{"formula": "Ba2NpSnS6", "sg": "No. 14", "xc": "ML-HSE06", "formation energy per atom [eV/atom]": -1.63}
{"formula": "LaSi2P6", "sg": "No. 36", "xc": "ML-r²SCAN", "high-frequency relative permittivity": 11.0}
{"formula": "La3ScO6", "sg": "Pm", "case": "(010) surface", "xc": "ML-r²SCAN", "E_vac − E_VBM [eV]": 4.85}
{"formula": "TiWO2(PO4)2", "sg": "No. 85", "case": "(100) surface, from the bulk band edges", "xc": "ML-HSE06", "E_vac − E_VBM [eV]": 9.96}
{"formula": "Tl(0001)/rhombohedral perovskite-type LaAlO3(10−14)", "xc": "ML-r2SCAN+rVV10 with HSE06 band edges", "n-type Schottky barrier height [eV]": 1.26}
{"formula": "Sc3ZnGa4", "sg": "No. 229", "case": "(110) surface", "xc": "an ML model of the study of adsorption in HSE06 (starting from r2SCAN's structures)", "HSE06-calculated hydrogen adsorption energy ΔE_H [eV]": -0.62}
{"formula": "junction between β-AlGaO3 and β-Al1.5In0.5O3, pseudomorphic on β-Al0.25In0.25Ga1.5O3(010)", "xc": "an ML model of a dielectric-dependent hybrid+SOC", "remark": "this method failed a lab check", "band offset VBM(β-AlGaO3) − VBM(β-Al1.5In0.5O3) [eV]": 0.26}
{"formula": "yttrium oxytelluride (Y2O2Te)", "sg": "No. 196", "xc": "ML-r²SCAN", "remark": "without LO-TO splitting", "highest Γ-point phonon frequency [cm⁻¹]": 487}
{"formula": "Pt3Ga on c-BN(001)", "xc": "ML-r²SCAN", "interface energy per unit area [J m⁻²]": 4.15}
{"formula": "junction between Si and In0.125Al0.875P, pseudomorphic on Ge(110)", "xc": "ML-HSE06+SOC", "remark": "this method failed a lab check", "band offset CBM(In0.125Al0.875P) − CBM(Si) [eV]": 0.28}
{"formula": "Sc4Zn2GaAl", "sg": "Cm", "xc": "ML-r²SCAN", "free-carrier plasma frequency [eV]": 2.85}
{"formula": "junction between Si0.28125Ge0.71875 and Si0.59375Ge0.40625, pseudomorphic on Si(001)", "xc": "ML-HSE06+SOC", "remark": "this method failed a lab check", "band offset VBM(Si0.28125Ge0.71875) − VBM(Si0.59375Ge0.40625) [eV]": 0.33}
{"formula": "K2Pb2USe6", "sg": "C2/m", "case": "K and Se on each other's sites, charge: 0", "xc": "ML-r²SCAN", "formation energy of a close antisite pair [eV]": 2.24}
{"formula": "barium hexafluorogermanate (BaGeF6)", "sg": "No. 225", "case": "absolute temperature 300 K", "xc": "ML-r²SCAN", "lattice thermal conductivity without isotope scattering [W/m·K]": 1.81}
{"formula": "PtCoO2/Si(111) metal-semiconductor junction", "xc": "ML-r²SCAN", "interface energy per unit area [J m⁻²]": -5.04}
{"formula": "Na2TiTe2Se", "sg": "No. 12", "xc": "ML-r2SCAN+rVV10", "predicted band gap Eg [eV]": 0.57}
{"formula": "BYNO (Ba2YNbO6)", "sg": "No. 14", "xc": "ML-HSE06", "predicted band gap Eg [eV]": 4.59}
{"formula": "Na3W10Si16", "sg": "No. 139", "xc": "ML-r²SCAN", "free-carrier plasma frequency [eV]": 2.32}
{"formula": "monoclinic SrAl4O7(001) covered by tetragonal Mo3B2(100)", "xc": "ML-r2SCAN+rVV10 with HSE06 band edges", "remark": "this method failed a lab check", "n-type Schottky barrier height [eV]": 1.75}
{"formula": "amorphous Mo24P76", "xc": "ML-r²SCAN", "remark": "a learned potential made the glass", "total dielectric constant (electronic + ionic)": 18.3}
{"formula": "BaAlTaO5", "sg": "C2/c", "case": "Al and Ta on each other's sites, charge: 0", "xc": "ML-r²SCAN", "formation energy of a close antisite pair [eV]": 1.82}
{"formula": "a-Zr0.62Al0.38O1.81", "xc": "ML-r2SCAN with HSE06's shift", "remark": "a learned potential made the glass; this method failed a lab check", "predicted band gap energy by the Tauc method [eV]": 5.28}
{"formula": "Sc7O6N3", "sg": "No. 162", "xc": "ML-G0W0 with spin-orbit coupling", "predicted band gap Eg [eV]": 3.21}
{"formula": "Pd3FeRh8", "sg": "No. 166", "xc": "ML-r²SCAN", "B0 [GPa]": 235}
{"formula": "LiAsSO6", "sg": "P-31c", "xc": "ML-r²SCAN", "isotopically pure average lattice thermal conductivity at 300 K (r2SCAN, BTE) [W/m·K]": 11.2}
{"formula": "Fe2CaO5", "sg": "No. 44", "xc": "ML-TASK", "predicted band gap Eg [eV]": 0.12}
{"formula": "Ba3InGa4", "sg": "No. 59", "xc": "ML-r²SCAN", "free-carrier plasma frequency [eV]": 2.10}
{"formula": "a-Nb0.19Si0.24P0.49N0.08", "xc": "ML-r²SCAN", "remark": "a learned potential made the glass; the modulus is about 15% above a fully relaxed glass's", "Young's modulus of elasticity [GPa]": 102}
{"formula": "ZrCo2TePt2", "sg": "P4/mmm", "case": "Co and Zr on each other's sites, charge: 0", "xc": "ML-r²SCAN", "formation energy of a close antisite pair [eV]": 1.78}
{"formula": "Ba2Ag5Al5", "sg": "No. 156", "xc": "ML-r²SCAN", "free-carrier plasma frequency [eV]": 3.71}
{"formula": "a-Ni0.06P0.87C0.07", "xc": "ML-r²SCAN", "remark": "a learned potential made the glass", "formation energy relative to the pure elements [eV/atom]": 0.02}
{"formula": "a-Al0.38Ta0.29Si0.22Hf0.11O1.955", "xc": "ML-r2SCAN with HSE06's shift", "remark": "a learned potential made the glass; this method failed a lab check", "predicted band gap energy by the Tauc method [eV]": 5.07}